Neither calculated nor measured, every value below is a machine-learned model's estimate of what the named method would find. Some random noise has been added.

The film-substrate work of separation (including relaxation, with the impurity remaining on the surface where it is more stable) for an interface holding 6.6 atoms of N per square nanometre between AgMg(110) and W2B(101) (CuAl2 structure) (remark: not checked against measurements), according to estimated r2SCAN, is about 2.0 J/m².
The estimated r2SCAN+rVV10 functional places the film-substrate work of separation (including relaxation, with the impurity remaining on the surface where it is more stable) for an overlayer of NiAl(110) on HfO2(111) (baddeleyite structure) with 6.2 Mn atoms per square nanometre at the buried interface (remark: this method failed a lab check: a work of adhesion's change between two substrates) at 1.8 J/m2.
For As at a site normally held by C immediately neighbouring vanadium on a host lattice site in C, the estimated HSE06 binding energy (neutral pair relative to its separate neutral parts, positive if bound) is 1.7 eV.
The estimated r2SCAN result for the best-site segregation energy (interface minus semiconductor interior) of an extra Pt atom between lattice sites at the amorphous Zr0.8Sc0.2O1.9/Ge(001) interface (remark: an idealized interface; a learned potential made the glass) is -0.7 eV.
Note that the estimated r2SCAN segregation energy per dopant atom for the Al_Si substitutional defect at the plane of contact between Au (fcc) and Si(111) (remark: an idealized interface) is -2.3 eV.
Estimated HSE06 puts the stepwise interstitial binding energy for the vacancy-dopant cluster B4V in Si with Pt at an interstitial site attached (remark: all defects neutral) at 3.6 eV.
Evaluating the relaxed adhesion energy (work per area to split the interface, minimized over which surface keeps the impurity) for the In(101)/rock salt-type LiF(001) interface with 5.4e14 Zr atoms per square centimetre (remark: not checked against measurements) with estimated r2SCAN gives about 0.3 J/m².
With the estimated r2SCAN+rVV10 functional, the work of separation for pseudobrookite-type Ta3N5(110) coated with TiN(001), with Si at a dose of 3.6e14 cm^-2 at the boundary (remark: this method failed its lab check) works out to 0.6 J/m2.
The estimated HSE06 prediction for the sequential binding energy (energy with which the preformed neutral cluster holds one further neutral interstitial) of the defect in Ge made by adding one Zn atom in an interstitial position to the dopant-decorated vacancy Be4V is 3.02 eV.
The estimated r2SCAN functional places the dopant segregation energy for the Ru interstitial at the interface that Si(001) forms with Sn (remark: an idealized interface) at -1.64 eV.
For the pair stabilization energy (energy saved by combining two neutral defects into a neutral complex) of one Zn atom in place of a host Si atom and an interstitial Li atom on neighbouring sites in SiGe, ordered as zinc blende (the real alloy is random), estimated HSE06 yields 1.86 eV.
